tetragonal Hf3Ge2(111)/fcc Cu(111) interface, lattice match 3 | ML-r²SCAN+rVV10 (remark: this method failed a lab check) | work of separation 3.34 J m⁻²